A fitted model's guesses for known or invented materials (not calculations).

When the LaScO3(100)/Sr2Nb2O7(010) heterojunction is calculated with ML-r²SCAN+rVV10 with HSE06 band edges, the VBO (LaScO3 relative to Sr2Nb2O7) is 0.97 eV.

When the La0.5Y0.5Al0.75Sc0.25O3/Ba0.5Ca0.5Sn0.75Ti0.25O3 interface (substrate: LaScO3(001)) is calculated with an ML model of a dielectric-dependent hybrid+SOC (remark: this method failed a lab check), the VBO (La0.5Y0.5Al0.75Sc0.25O3 relative to Ba0.5Ca0.5Sn0.75Ti0.25O3) is 0.39 eV.

We ran ML-r²SCAN on the (0001) facet of FePd2 (space group P-3m1, no. 164) and found that its E_surf is 1.25 J/m².

We ran ML-r²SCAN+rVV10 with HSE06 band edges on Ni(001) on LaGaO3(120) (orthorhombic perovskite structure) and found that its Schottky barrier to the conduction band is 2.40 eV.

When non-crystalline Ge12Ga31Se44Te13 is calculated with ML-r²SCAN with HSE06's shift (remark: a learned potential made the glass; this method failed a lab check), the estimated Tauc optical gap is 1.28 eV.

When Na17N6H (space group P31m, no. 157) is calculated with ML-HSE06, the estimated E_g is 0.51 eV.

We ran ML-r²SCAN+rVV10 on the (20-25) facet of NaAs3 (space group R-3m, no. 166) and found that its E_surf is 0.40 J/m².

We ran ML-r²SCAN on Sr4Sm2Mg2P3N3 (space group P21, no. 4) (remark: 4f levels left out) and found that its estimated E_g is 1.28 eV.

When the Li2Se(110)/Sb2Te2Se(0001) heterojunction is calculated with ML-r²SCAN+rVV10 with HSE06 band edges, the VBO (Li2Se relative to Sb2Te2Se) is -0.89 eV.

We ran an ML model of a dielectric-dependent hybrid+SOC on the KNbO3/Ba0.5Pb0.5Sn0.25Ti0.75O3 interface (substrate: KTa0.75Nb0.25O3(001)) (remark: this method failed a lab check) and found that its VBO (KNbO3 relative to Ba0.5Pb0.5Sn0.25Ti0.75O3) is -0.47 eV.

We ran ML-r²SCAN and r²SCAN+rVV10 on Ba2SrLaPaSb4S (space group P21/c, no. 14) and found that its ε(0) is 22.4.

When Na2NpF6 (space group P321, no. 150) is calculated with ML-r²SCAN+U+rVV10 (remark: without LO-TO splitting), the maximum zone-center phonon frequency (no LO-TO splitting) is 505 cm^-1.

We ran ML-r²SCAN+rVV10 on Cs3Lu2Sn7Se12 (space group C2/m) and found that its rigidity modulus is 17.0 GPa.

We ran ML-r²SCAN+rVV10 with HSE06 band edges on the TiO2(101) [I41/amd]/Ag2BaSnS4(001) heterojunction and found that its VBO (TiO2 relative to Ag2BaSnS4) is -3.10 eV.

We ran ML-r²SCAN on the Pt3Sn–SiGe(001) interface and found that its interface energy E_int is -0.86 J/m².

When the Ga0.875In0.125As/Si interface (substrate: GaAs(001)) is calculated with ML-HSE06+SOC (remark: this method failed a lab check), the VBO (In0.125Ga0.875As relative to Si) is 0.16 eV.

When Zn4SnO5 (space group R-3m) is calculated with ML-r²SCAN+rVV10, the estimated E_g is 0.05 eV.

When Ni4ZnTa (space group C2/m) is calculated with ML-r²SCAN, the estimated E_g is 0.00 eV.

When the (01-15) facet of Zn2Mn3O8 (space group R-3m, no. 166) is calculated with ML-r²SCAN+U, the E_surf is 1.24 J/m².

We ran ML-r²SCAN with HSE06 band edges on an As_Se center in GeIrSe (space group P21, no. 4) (in the growth limit that most favours this defect) (remark: further charges may be stable) and found that its formation energy for E_F in the middle of the band gap is 0.52 eV.

We ran ML-r²SCAN+rVV10 on the 1L-antimonene/CoSi2(110) interface and found that its unrelaxed W_sep is 1.36 J/m².

When Fr migration by the vacancy mechanism in FrGdSe2 (space group R-3m) (charge: 2, path: the easiest) is calculated with ML-r²SCAN+rVV10 on a learned potential's paths, the diffusion energy barrier is 0.60 eV.

When K2U2PuTe6 (space group C2/m) is calculated with ML-r²SCAN+rVV10, the bulk elastic modulus is 25.1 GPa.

We ran an ML model of the study of a defect (r²SCAN, against HSE06's band edges) on Ir on Ag's site in Ag2CdSiTeS3 (space group Cm) (remark: further charges may be stable) and found that its defect formation energy at mid-gap under the most favorable growth conditions is 2.69 eV.

We ran ML-r²SCAN on the (001) facet of CaMg2Ge (space group P4/nmm, no. 129) and found that its work function Φ is 2.57 eV.

When monolayer PtS2 on 1T-TaS2 is calculated with ML-r²SCAN+rVV10 with HSE06 band edges (remark: this method failed a lab check), the Schottky barrier to the conduction band is 0.96 eV.

When the In0.875Al0.125P0.9375Sb0.0625/Ge0.90625Si0.09375 interface (substrate: InP(110)) is calculated with ML-HSE06+SOC (remark: this method failed a lab check), the CBO (Si0.09375Ge0.90625 relative to In0.875Al0.125P0.9375Sb0.0625) is -0.42 eV.

We ran ML-r²SCAN on a dilute solid solution of hafnium in ruthenium (space group P63/mmc, no. 194) and found that its heat of solution with respect to the pure elemental solute is -0.52 eV.

When the (110) facet of Ca4Co3CuNiPt3 (space group Cmmm, no. 65) is calculated with ML-r²SCAN, the r²SCAN adsorption energy of H2O is -0.85 eV.

When Mo2NiPt3 (space group Pmmn) is calculated with ML-r²SCAN, the ω_p is 4.24 eV.

When the Ge0.28125Si0.71875/Sn0.03125Si0.96875 interface (substrate: Si0.5Ge0.5(001)) is calculated with ML-HSE06+SOC (remark: this method failed a lab check), the CBO (Si0.96875Sn0.03125 relative to Si0.71875Ge0.28125) is -0.17 eV.

When LiBe5NOF12 (space group P1, no. 1) is calculated with ML-HSE06, the estimated E_g is 4.51 eV.